Predictions of a model fitted to DFT.

Crystal & Space group & Case & Method & Remark & Result \\
\hline
triclinic Zr$_{7}$O$_{8}$N$_{4}$ & P1, no. 1 & C$_\text{N}$ & ML-DD-RSH-CAM & further charges may be stable & acceptor ionization energy (0/-) 2.07 eV \\
a-Se-Te-Ge (27 at.% Te and 20 at.% Ge, balance Se) & - & - & ML-r2SCAN+rVV10 & a learned potential made the glass & material density 4.64 g/cm^3 \\
orthorhombic Y$_{2}$WRuO$_{8}$ & Pmmm, no. 47 & - & ML-r²SCAN & - & electron effective mass m* 2.46 mₑ \\
orthorhombic Li$_{4}$GeO$_{4}$ & Cmcm, no. 63 & La$_\text{Li}$ & ML-r2SCAN with HSE06 band edges & further charges may be stable & acceptor ionization energy (0/-) 5.48 eV \\
Lu3Si5 on AlGaN2(0001) & - & - & ML-r²SCAN & - & areal energy density of the interface 0.07 J m-2 \\
a-SiCaON (20.9 at.% Si, 20.1 at.% Ca, 53.1 at.% O and 5.9 at.% N) & - & - & ML-r2SCAN+rVV10 & a learned potential made the glass & material density 2.85 g/cm^3 \\
monoclinic Bi$_{2}$OSe$_{2}$ & C2/m, no. 12 & (100) surface & ML-r2SCAN+rVV10 & - & valence band maximum below the vacuum level 5.37 eV \\
orthorhombic Pb$_{2}$TiO$_{5}$ & Aea2, no. 41 & - & ML-r2SCAN+rVV10 & - & hole effective mass 1.86 mₑ \\